{"formula": "BaCaPt10", "sg": "Pmmm", "xc": "ML-DFT (r2SCAN)", "plasmonic quality factor −ε1/ε2 at 633 nm": 0.39}
{"formula": "Y4Pd2In5", "sg": "#10", "xc": "ML-DFT (r2SCAN)", "interband contribution to ε2 at 1.5 eV": 20.7}
{"formula": "MoO2Cl2", "sg": "#12", "xc": "ML-r²SCAN+rVV10", "vibrational free energy at 600 K [meV per atom]": -96}
{"formula": "Hf6Ni7Al16", "sg": "#6", "xc": "ML-DFT (r2SCAN)", "σ_abs/V for a small spherical nanoparticle in water at λ = 400–700 nm [μm²/μm³]": 12.6}